Crystal; Symmetry; System; Functional; Diffusion energy barrier [eV]
Ca2ThO4; I41/acd; migration of the calcium vacancy, ion charge: 2, path: the easiest; ML-HSE06 on a learned potential's paths; 1.0
BeZn3Se4; P-43m; Be migration by the interstitial mechanism, charge: 2, path: the easiest; ML-HSE06 on a learned potential's paths; 0.8
Ga3O3(AsO4); R3m; migration of the gallium vacancy, ion charge: 3, path: the easiest; ML-r²SCAN on a learned potential's paths; 1.0
BaSc2(SO3)4; P-1; migration of the barium vacancy, ion charge: 2, path: the easiest; ML-r²SCAN on a learned potential's paths; 1.3
Zn2Si; Fm-3m; interstitial silicon (Si_i) diffusion, path: the easiest; ML-r²SCAN on a learned potential's paths; 0.5
CdBe3S4; R3m; interstitial cadmium (Cd_i) diffusion, ion charge: 2, path: the easiest; ML-r²SCAN on a learned potential's paths; 0.4
Cs3VO4; Pnma; migration of the oxygen vacancy, ion charge: -2, path: the easiest; ML-HSE06 on a learned potential's paths; 0.4
BaRhCo4; Pmma; interstitial cobalt (Co_i) diffusion, path: the easiest; ML-r²SCAN on a learned potential's paths; 0.6
Ag2FeSnTe4; I-42m; Ag migration by the vacancy mechanism, charge: 1, path: the easiest; ML-HSE06 on a learned potential's paths; 0.6
AcYO3; Pnma; migration of the actinium vacancy, ion charge: 3, path: the easiest; ML-HSE06 on a learned potential's paths; 3.2
Mg2SbN3; Cmc21; interstitial antimony (Sb_i) diffusion, ion charge: 3, path: the easiest; ML-r²SCAN on a learned potential's paths; 0.9
ZnBe2N2; R-3m; migration of the zinc vacancy, ion charge: 3, path: the easiest; ML-HSE06 on a learned potential's paths; 0.7
KScTeSe; R3c; migration of the potassium vacancy, ion charge: 1, path: the easiest; ML-r²SCAN on a learned potential's paths; 0.6
CsNdS2; P63/mmc; migration of the sulfur vacancy, ion charge: -2, path: the easiest; ML-HSE06 on a learned potential's paths; 1.2
KC6O3BrH2Cl2; P-1; migration of the potassium vacancy, ion charge: 1, path: the easiest; ML-r²SCAN+rVV10 on a learned potential's paths; 0.5
Sr2FeNbO6; Fm-3m; migration of the oxygen vacancy, ion charge: -2, path: the easiest; ML-HSE06 on a learned potential's paths; 0.7
K2O; Fm-3m; migration of the potassium vacancy, ion charge: 1, path: the easiest; ML-r²SCAN on a learned potential's paths; 0.2
GdVO4; I41/a; Gd migration by the vacancy mechanism, charge: 3, path: the easiest; ML-r²SCAN on a learned potential's paths; 3.0
MgIn2O4; Fd-3m; migration of the oxygen vacancy, ion charge: -2, path: the easiest; ML-HSE06 on a learned potential's paths; 1.1
Sr2IrC; Immm; C migration by the vacancy mechanism, path: the easiest; ML-r²SCAN on a learned potential's paths; 1.8
Bi2O2Te; I4/mmm; migration of the bismuth vacancy, ion charge: 3, path: the easiest; ML-HSE06 on a learned potential's paths; 2.2
Hf2Mg3ZrCd2O11; R-3; O migration by the vacancy mechanism, charge: -2, path: the easiest; ML-r²SCAN on a learned potential's paths; 1.0
Na14Zn7Ga2Sn9O35; P21; interstitial sodium (Na_i) diffusion, ion charge: 2, path: the easiest; ML-HSE06 on a learned potential's paths; 0.4
MgF2; P42/mnm; migration of the fluorine vacancy, ion charge: -1, path: the easiest; ML-HSE06 on a learned potential's paths; 0.5
K5Li2Al4Hg15Cl49; Pbcn; migration of the chlorine vacancy, ion charge: -1, path: the easiest; ML-HSE06 on a learned potential's paths; 0.6
Al4NiW4S14; C2; migration of the tungsten vacancy, ion charge: 2, path: the easiest; ML-HSE06 on a learned potential's paths; 2.6
Co3Sc5O12; Ia-3d; O migration by the vacancy mechanism, charge: -2, path: the easiest; ML-HSE06 on a learned potential's paths; 0.6
YTa4C5; I4/m; migration of the carbon vacancy, path: the easiest; ML-r²SCAN on a learned potential's paths; 3.6
MnScSe3; C2/m; interstitial manganese (Mn_i) diffusion, ion charge: 2, path: the easiest; ML-HSE06 on a learned potential's paths; 0.9
K2UO4; I4/mmm; K migration by the interstitial mechanism, charge: 1, path: the easiest; ML-r²SCAN on a learned potential's paths; 0.3
Ca2Hf7O16; R-3; migration of the oxygen vacancy, ion charge: -2, path: the easiest; ML-r²SCAN on a learned potential's paths; 0.8
Li2IrO3; P-1; migration of the iridium vacancy, ion charge: 2, path: the easiest; ML-r²SCAN+rVV10 on a learned potential's paths; 1.9